Q: What does ML-r²SCAN, quasi-harmonic to first order give for Gd<sub>8</sub>FrC<sub>3</sub>Cl<sub>4</sub> (space group No. 24)?
A: The α<sub>V</sub>/3 at room temperature (r2SCAN) is 13.8 ×10⁻⁶ K⁻¹.

Q: What does ML-r2SCAN give for La<sub>2</sub>RaO<sub>4</sub> (space group No. 62)?
A: The average linear thermal expansion coefficient at room temperature is 11.8 ×10⁻⁶ K⁻¹.

Task: estimate the ML-r2SCAN result for VTi (space group Fd-3m).
Answer: average linear thermal expansion coefficient at room temperature 8.2 ×10⁻⁶ K⁻¹

Q: What does ML-r²SCAN, quasi-harmonic to first order give for Pt2Y2O7 (space group Fd-3m)?
A: The α<sub>V</sub>/3 at room temperature (r2SCAN) is 6.3 ×10⁻⁶ K⁻¹.